ML-r2SCAN meta-GGA predicts that LaOBr (P4/nmm, no. 129) (remark: without LO-TO splitting) has a maximum zone-center phonon frequency (no LO-TO splitting) of 456 1/cm.

ML-r2SCAN meta-GGA predicts that Cu₂Co₂ScZr (Cmcm, no. 63) (remark: without LO-TO splitting) has a maximum zone-center phonon frequency (no LO-TO splitting) of 292 1/cm.

ML-r2SCAN+U gives CrYTeO₆ (P3̄1c, no. 163) (remark: without LO-TO splitting) a maximum zone-center phonon frequency (no LO-TO splitting) of 744 1/cm.

ML-r2SCAN+rVV10 gives Bi3InSe6 (R3m) (remark: without LO-TO splitting) a maximum zone-center phonon frequency (no LO-TO splitting) of 196 1/cm.